Formula & Symmetry & System & Theory & Remark & Transition level below conduction band (+1/0) [eV] \\
\hline
ordered In0.75Ga0.25P & P1 & P vacancy & ML-r2SCAN+rVV10 with HSE06 band edges & further charges may be stable & 0.54 \\
ordered Ga0.25Al0.75As & P-43m & As on the Ga site & ML-DFT-HSE06 & further charges may be stable & 0.87 \\
zinc diarsenide & P43212 & Mo substitutional on As & ML-r2SCAN with HSE06 band edges & further charges may be stable & 1.20 \\
Sc3Au3Bi4 & I-43d & H at an interstitial site & ML-r2SCAN+rVV10 with HSE06 band edges & further charges may be stable & 0.04 \\
BaAgSeF & P4/nmm & N substitutional on Se & ML-DFT-HSE06 & further charges may be stable & 1.94 \\
Sr2HoGaS5 & Cmc21 & Ga on the Ho site & ML-r2SCAN with HSE06 band edges & further charges may be stable; 4f levels left out & 2.45 \\
Cu2InBS4 & I-4 & S on the B site & ML-r2SCAN with HSE06 band edges & further charges may be stable & 2.05 \\
Ba12Li4Cu2O21 & P-1 & Y on Ba's site & ML-DFT-HSE06 & further charges may be stable & 0.62 \\
ordered GaAs0.5P0.5 & P-4m2 & Si substitutional on Ga & ML-r2SCAN with HSE06 band edges & further charges may be stable & 0.03 \\
radium difluoride & Fm-3m & S substitutional on F & ML-r2SCAN with HSE06 band edges & further charges may be stable & 4.78 \\
Ba2CaTeO6 & Fm-3m & N substitutional on O & ML-DD-RSH-CAM & further charges may be stable & 4.48 \\
In6TeO12 & R-3 & interstitial N & ML-DD-RSH-CAM & further charges may be stable & 1.55 \\